Machine-learning estimates, not calculations

compound, functional, remark, work of separation per unit area [J/m2]
monoclinic Ga₂Se₃ (010)/monoclinic CaGa₄O₇ (110) interface, ML-predicted r2SCAN+rVV10, -, 1.18
P2/c Lu2WO6(001) on R3c BiAlO3(11-20), ML-predicted r2SCAN+rVV10, -, 2.64
cubic Cu₃NbSe₄ (110)/rhombohedral LaAlO₃ (10-14) interface, ML-predicted r2SCAN+rVV10, -, 0.9
bcc Cs (110)/tetragonal GeO₂ (100) interface, ML-predicted r2SCAN+rVV10, this method failed a lab check: work of separation, 1.1